Estimates for ideal, clean interfaces

estimated r²SCAN+rVV10 gives V3Sb (100) (Pm-3n) on a vanadium monoboride (010) (Cmcm) substrate a work of separation of 5.17 J/m².

estimated r²SCAN+rVV10 gives LaCd (110) (Pm-3m) on a tungsten disilicide (110) (I4/mmm) substrate a work of separation of 2.64 J/m².

estimated r²SCAN+rVV10 predicts that magnesium (10-10) (P63/mmc) on a magnesium fluoride (101) (P42/mnm) substrate (remark: this method failed a lab check: work of separation) has a work of separation of 0.55 J/m².

estimated r²SCAN+rVV10 predicts that aluminum diboride (10-11) (P6/mmm) on a titanium carbide (100) (Fm-3m) substrate has a work of separation of 2.46 J/m².